Machine-learning estimates, not calculations

crystal, symmetry, system, functional, remark, result
diamond-cubic Ge, No. 227, nearest-neighbor F_Ge–H_Ge pair, surrogate DFT-HSE06, -, pair binding energy (energy cost of separating the pair) for neutral pair from neutral constituents 3.4 eV
monoclinic HfO2, P21/c, W on Hf's site next to interstitial Cu, surrogate DFT-HSE06, -, pair binding energy (energy cost of separating the pair) for Fermi level at the host's own trapped hole's level -1.19 eV
zincblende ZnS, -, nearest-neighbor Ni_Zn–W_Zn pair, estimated DFT-HSE06, shallow levels aren't counted, (-1/-2) charge transition level above the VBM 3.06 eV
beta-SiC, -, nearest-neighbor Be_Si–Sb_C pair, ML-predicted DFT-HSE06, -, pair binding energy (energy cost of separating the pair) for Be_Si′ + Sb_C^{•} -> (Be_Si–Sb_C)^{×} 1.97 eV
zincblende ZnSe, No. 216, "Hf diffusing interstitially, q = +1", ML-predicted DFT-r2SCAN, -, migration barrier 1.45 eV
zincblende AlAs, No. 216, nearest-neighbor F_As–Ti_Al pair, ML-predicted DFT-HSE06, shallow levels aren't counted, (+3/+2) charge transition level above the VBM 0.22 eV
ZrHfO4, No. 7, "nearest-neighbor Y_Hf–V_Hf pair, atomically ordered alloy", ML-DFT-HSE06, shallow levels aren't counted, (+1/0) charge transition level above the VBM 0.74 eV
rutile SnO2, P42/mnm, Si on Sn's site next to interstitial F, ML-DFT-HSE06, -, pair binding energy (energy cost of separating the pair) for Si_Sn^{×} + F_i^{×} -> (Si_Sn–F_i)^{×} 0.76 eV
YOF, R-3m, "Au migration by the interstitial mechanism, rhombohedral, charge -1", ML-predicted DFT-r2SCAN, -, migration barrier 1.46 eV
fluorite-type CoSi2, No. 225, diffusion of the Cr_Si-V_Si complex, estimated DFT-r2SCAN, -, migration barrier 1.84 eV
wurtzite AlN, No. 186, nearest-neighbor Ca_Al–Fe_i pair, surrogate DFT-HSE06, -, pair binding energy (energy cost of separating the pair) for Ca_Al′ + Fe_i^{×} -> (Ca_Al–Fe_i)′ 0.35 eV
m-ZrO2, -, nearest-neighbor Ag_Zr–Zr_i pair, estimated DFT-HSE06, -, pair binding energy (energy cost of separating the pair) for Fermi energy at mid-gap 3.74 eV